P63/mmc Ti3Al(10-10) on P42/mnm IrO2(101); ML-r2SCAN+rVV10 (remark: this method failed a lab check); work of separation: 6.25 J/m²
cubic RbI(100)/orthorhombic NiSi(001) junction, fit 4; ML-r2SCAN+rVV10 (remark: this method failed a lab check); work of separation: 0.45 J/m²
Im-3m Fe(100) on Pna21 BiInO3(110), fit 2; ML-r2SCAN+rVV10 (remark: this method failed a lab check); work of separation: 1.88 J/m²
C2/c CaGa4O7(100) on P-3m1 La2O2S(01-11); ML-r2SCAN+rVV10 (remark: this method failed a lab check); work of separation: 1.58 J/m²
orthorhombic SrSnO₃(010)/orthorhombic V₂MoO₈(100) junction; ML-r2SCAN+rVV10 (remark: this method failed a lab check); work of separation: 2.07 J/m²
β-Ba₂TiO₄(101̄)/orthorhombic ScAlN₂(010) [wurtzite (10-10)] junction; ML-r2SCAN+rVV10 (remark: this method failed a lab check); work of separation: 1.59 J/m²
hexagonal Zr(0001)/tetragonal WSi₂(001) junction; ML-r2SCAN+rVV10 (remark: this method failed a lab check); work of separation: 4.54 J/m²
tetragonal LaCuOS(101)/rhombohedral Sr₂NBr(0001) junction; ML-r2SCAN+rVV10 (remark: this method failed a lab check); work of separation: 0.38 J/m²
rhombohedral CdCl₂(0001)/hexagonal Nb₃S₄(101̄0) junction; ML-r2SCAN+rVV10 (remark: this method failed a lab check); work of separation: 0.62 J/m²
Pnma CaSnO3(010) on Pm-3m Na3OCl(110); ML-r2SCAN+rVV10 (remark: this method failed a lab check); work of separation: 1.67 J/m²
P63/mmc Ti2AlC(0001) on Cmcm ZrSi(010); ML-r2SCAN+rVV10 (remark: this method failed a lab check); work of separation: 3.90 J/m²
R-3m RbHoO2(10-14) on P-62m Pd2Si(0001); ML-r2SCAN+rVV10 (remark: this method failed a lab check); work of separation: 1.29 J/m²